These calculated values have been blurred a little, so none is exact.

Using approximate r2SCAN, we find that the average segregation energy per defect for the Cu Σ5(210) grain boundary with substitutional S at the tight site in a 2-fold supercell is -1.27 eV.
In approximate r2SCAN, the average segregation energy per defect associated with a Σ9(221) boundary in cobalt with one carbon atom in each of interstices 1 and 3 is about -0.54 eV.
What does approximate r2SCAN (Ansatz, on a learned potential's structure, mesh ang: 45) give for the average segregation energy per defect of a Σ13(510) CSL boundary in Mo whose spacious atomic site and crowded atomic site are both vacant? -2.86 eV.
For the Σ17(410) Cu GB with S_Cu at the loose site, we find the approximate r2SCAN average segregation energy per defect to be about -1.42 eV.
The short answer is that the approximate r2SCAN (Ansatz, on a learned potential's structure, mesh ang: 32) average segregation energy per defect for the Σ13(510) boundary of W with P occupying interstitial position 1 is -3.44 eV.
The value we adopt for the approximate r2SCAN average segregation energy per defect of a Σ11(113) grain boundary in Co with N in hole 1, in a 2-fold cell is -0.6 eV.
We consider a (10-11) grain boundary in Ru with B in hole 1, for which the approximate r2SCAN (Ansatz, relaxing) average segregation energy per defect is -1.13 eV.
The predicted average segregation energy per defect for the Mo Σ3(112) GB with a vacancy at the tight site (4× supercell), using approximate r2SCAN (Ansatz, on a learned potential's structure, mesh ang: 32), is about -1.22 eV.
According to approximate r2SCAN, the average segregation energy per defect for the Σ13(510) boundary of Cu with C occupying interstitial position 2 equals about -0.76 eV.
Going by approximate r2SCAN (VASP, on a learned potential's structure, cutoff ev: 450, mesh ang: 32), the average segregation energy per defect for a Σ11(113) iridium boundary with its compressed lattice site occupied by Si solute should be -0.08 eV.
